- Ir(001) in contact with V-terminated VB2(0001): ML-r2SCAN+rVV10 (remark: this method failed a lab check) ideal work of separation 6.59 J/m2
- Al(111) in contact with LiTaO3(11−20): ML-r2SCAN+rVV10 (remark: this method failed a lab check) ideal work of separation 1.27 J/m2
- Rh(111) on C-ended MoC(0001) (tungsten carbide structure): ML-r2SCAN+rVV10 (remark: this method failed a lab check) ideal work of separation 6.02 J/m2
- Ti(0001) in contact with MoO3(100): ML-r2SCAN+rVV10 (remark: this method failed a lab check) ideal work of separation 4.98 J/m2
- Na(110) in contact with W2B(101): ML-r2SCAN+rVV10 (remark: this method failed a lab check) ideal work of separation 1.57 J/m2
- Pb(001) in contact with Na2O(111): ML-r2SCAN+rVV10 (remark: this method failed a lab check) ideal work of separation 0.35 J/m2
- AgMg(110) in contact with Na2O(111): ML-r2SCAN+rVV10 (remark: this method failed a lab check) ideal work of separation 0.41 J/m2
- Ga(010) in contact with Mo2C(101): ML-r2SCAN+rVV10 (remark: this method failed a lab check) ideal work of separation 2.98 J/m2